Estimates from a network trained on simulations for real and hypothetical materials.

We ran ML-r2SCAN+rVV10 on amorphous InSiZrOx (In:Si:Zr = 64:23:13) (remark: a learned potential made the glass) and found that its elastic modulus is 100 GPa.
We ran ML-r2SCAN+rVV10 on amorphous Si38Ga9S39Te14 (remark: a learned potential made the glass) and found that its elastic modulus is 29.7 GPa.
We ran ML-r2SCAN+rVV10 on amorphous Mg96La4 oxynitride with 62% N (remark: a learned potential made the glass) and found that its elastic modulus is 107 GPa.
When amorphous NbLaOx (Nb:La = 87:13) is calculated with ML-r2SCAN+rVV10 (remark: a learned potential made the glass), the elastic modulus is 67 GPa.
When amorphous C55H21La16B8 at 2.623 g/cm³ is calculated with ML-r2SCAN+rVV10 (remark: a learned potential made the glass), the elastic modulus is 223 GPa.
We ran ML-r2SCAN+rVV10 on amorphous Si–Te–Se (29 at.% Si, 23 at.% Te and 48 at.% Se) (remark: a learned potential made the glass) and found that its elastic modulus is 12.8 GPa.
We ran ML-r2SCAN+rVV10 on amorphous Si-Zr-O-N (cation ratio Si:Zr = 71:29, N/(N+O) = 0.29) (remark: a learned potential made the glass) and found that its elastic modulus is 114 GPa.
We ran ML-r2SCAN+rVV10 on amorphous Si75Ba15Al10 oxynitride with 20% N (remark: a learned potential made the glass) and found that its elastic modulus is 82 GPa.
When amorphous AlTiOx (Al:Ti = 97:3) is calculated with ML-r2SCAN+rVV10 (remark: a learned potential made the glass), the elastic modulus is 163 GPa.
We ran ML-r2SCAN+rVV10 on amorphous Ba–P–Se (76 at.% Ba, 12 at.% P and 12 at.% Se) (remark: a learned potential made the glass) and found that its elastic modulus is 19.0 GPa.
When amorphous S50Si26Sn24 oxide is calculated with ML-r2SCAN+rVV10 (remark: a learned potential made the glass), the elastic modulus is 56 GPa.
When amorphous SiHfPbOx (Si:Hf:Pb = 50:39:11) is calculated with ML-r2SCAN+rVV10 (remark: a learned potential made the glass), the elastic modulus is 77 GPa.